Q: What does an ML model of a dielectric-dependent hybrid + SOC give for La₀.₅Bi₀.₅Sc₀.₇₅In₀.₂₅O₃/SrSnO₃, strained to PbSnO₃ (001) (remark: this method failed a lab check)?
A: The CBO (second layer − the first layer) is -1.0 eV.